compound	symmetry	system	theory	remark	result
LaAsSb	P4/nmm, no. 129	-	ML-DFT (r2SCAN)	-	heat of formation -1.14 eV per atom
LaNiIn5	P4/mmm	-	ML-DFT (r2SCAN)	-	estimated band-gap energy 0.00 eV
Al2SiF2	P-3m1, no. 164	native Si interstitial (Si(i))	ML-r²SCAN+rVV10 with HSE06 band edges	further charges may be stable	(0/-1) level relative to the valence band maximum 1.02 eV
Ge0.2Te0.63Se0.17 glass	-	-	ML-r²SCAN with HSE06's shift	a learned potential made the glass; this method failed a lab check	estimated Tauc band gap 0.74 eV
Bi2B8O15	P-1	-	ML-DFT (r2SCAN)	-	direction-averaged coefficient of linear thermal expansion (CLTE) at 300 K 6.7 ×10⁻⁶ K⁻¹
Ti3TaMn8	P3m1	-	ML-DFT (r2SCAN)	-	B0 95 GPa
In9Ru2RhW3	I4/mmm, no. 139	(105) face	ML-DFT (r2SCAN)	-	r²SCAN adsorption energy of OH -0.84 eV
Mg0.48Si0.43Y0.05B0.04O1.475 glass	-	-	ML-r²SCAN+rVV10	a learned potential made the glass	mass density (ρ) 2.91 g cm⁻³
Hf2Ta2Si3N	P3m1, no. 156	-	ML-DFT (r2SCAN)	-	estimated band-gap energy 0.00 eV
Mg15PtSe16	Im-3m, no. 229	(100) face	ML-DFT (r2SCAN)	-	surface energy γ 0.41 J/m^2
Sr3Fe3N5	P-1	(01-1) surface, from the bulk band edges	ML-DFT (r2SCAN)	-	VBM depth below vacuum 2.53 eV
DyHoErYO6	Ibca	(011) surface	ML-DFT (r2SCAN)	-	r²SCAN adsorption energy of OOH 3.13 eV
ScCuGe	P-62m	-	ML-r²SCAN+rVV10	-	modulus of elasticity in shear 77 GPa
Y2WC2Se2	I4/mmm, no. 139	(104) face	ML-DFT (r2SCAN)	-	work function Φ 4.15 eV
Na2PuO2Cl4	C2/m, no. 12	-	ML-DFT (r2SCAN)	-	direction-averaged coefficient of linear thermal expansion (CLTE) at 300 K 30.3 ×10⁻⁶ K⁻¹
Fm-3m YSb(100) on P4/nmm SnO(001)	-	-	ML-r²SCAN+rVV10 with HSE06 band edges	this method failed a lab check	electron Schottky barrier -0.13 eV
Br in the Rh matrix (T = 900 K)	-	-	ML-DFT (r2SCAN)	-	ΔG_seg at grain boundaries -1.35 eV
InSb	P63mc	interstitial Fe	an ML model of the study of a defect (r²SCAN+rVV10, against HSE06's band edges)	further charges may be stable	defect formation energy at mid-gap under the most favorable growth conditions 1.91 eV
amorphous Ge40Si33In27 oxide	-	-	ML-r²SCAN+rVV10	a learned potential made the glass	Young's modulus 67 GPa
GaTa4	R-3m, no. 166	-	ML-DFT (r2SCAN)	-	modulus of elasticity in shear 54 GPa
Pb2Ta2O7	P4/mmm, no. 123	-	ML-r²SCAN+rVV10	-	effective mass of holes 1.09 mₑ
K2Ba3Ge3Sb4P6	C2/c, no. 15	-	ML-DFT (r2SCAN)	without LO-TO splitting	highest Γ-point phonon frequency 389 1/cm
La2YInTe6	Cmc21	temperature: 300	ML-r²SCAN+rVV10	-	isotopically pure average lattice thermal conductivity at 300 K (r2SCAN, BTE) 1.32 W/m·K
Ag2GaAlS4	I-4, no. 82	-	ML-DD-RSH-CAM with spin-orbit coupling	-	estimated band-gap energy 3.38 eV